Properties predicted by machine learning for possibly hypothetical materials (not simulated directly)

Q: What does ML-r²SCAN+rVV10 give for the (001) surface of Al₆NaO₂N₅ (I4̄2m, tetragonal)?
A: The ionization potential is 2.14 eV.

Q: What does ML-DFT-HSE06 give for Zr on Sm's site in Rb3SmSb2 (Ia-3) (remark: further charges may be stable; 4f levels left out)?
A: The transition level above valence band (+1/0) is 1.29 eV.

Q: What does ML-DFT-r2SCAN give for NpYBa₂O₆ (C2/m, monoclinic)?
A: The bulk modulus is 124 GPa.

Task: estimate the ML-r²SCAN+rVV10 result for SiO₂–ZrO₂–Al₂O₃ glass (65.2 mol% SiO₂, 24.3 mol% ZrO₂, 10.5 mol% Al₂O₃) (remark: a learned potential made the glass).
Answer: formation energy -3.13 eV/atom

Q: What does ML-DFT-r2SCAN give for Ag2SrSiO4 (Pc)?
A: The electron effective mass is 0.46 m_e.

Q: What does ML-r²SCAN+rVV10 give for Fm-3m BaO(100) on P-3m1 TiSe2(0001) (remark: this method failed a lab check)?
A: The work of separation is 0.55 J/m².

Q: What does an ML model of a dielectric-dependent hybrid + SOC give for LaAlO3/BaTi0.5Ge0.5O3 on LaAlO3(001) (remark: this method failed a lab check)?
A: The hole barrier from the first layer into the second is -0.18 eV.

Task: estimate the ML-r²SCAN+rVV10 result for Ca₂SrGeS₄ (P3₁, trigonal).
Answer: mean linear thermal expansion at 300 K 13.5 ppm/K

Task: estimate the ML-r²SCAN+rVV10 with HSE06 band edges result for Hf(0001) on GaN(101̄0) (wurtzite structure).
Answer: electron barrier 0.89 eV

Task: estimate the ML model of a dielectric-dependent hybrid + SOC result for the interface of KTaO₃ with LaAlₓSc₁₋ₓO₃ (x = 0.5) grown on PbTiO₃(001) (remark: this method failed a lab check).
Answer: hole barrier from the first layer into the second -0.12 eV

Task: estimate the ML-DFT-PBEsol result for Au₃NiZn₄V₄ (P6₃/mmc, hexagonal).
Answer: shear modulus 49 GPa

Task: estimate the ML model of the study of a defect (r²SCAN+rVV10, against HSE06's band edges) result for titanium substituting for aluminum in AlInCu₂Te₄ (I4̄, tetragonal) (remark: further charges may be stable).
Answer: defect's formation energy in mid-gap, under the growth that favours it 1.01 eV

Q: What does ML-DFT-HSE06 give for the (321) surface of PdSrF₄ (I4/mcm, tetragonal) (from the bulk band edges)?
A: The ionization potential is 7.59 eV.

Q: What does ML-r²SCAN on a learned potential's paths give for gadolinium vacancy hopping in Al₂₀Gd₁₂O₄₇S (P1, triclinic) (ion charge: 1, path: the easiest)?
A: The migration barrier is 4.01 eV.

Task: estimate the ML-DFT-r2SCAN result for the (10-10) surface of Si4TaO2 (P63/mmc).
Answer: work function 4.68 eV

Q: What does ML-r²SCAN with HSE06 band edges give for phosphorus substituting for sulfur in Zn₃Mg₂SeS₄ (I4̄m2, tetragonal) (growth conditions most conducive to defect formation) (remark: further charges may be stable)?
A: The formation energy with Fermi level in mid gap is 1.01 eV.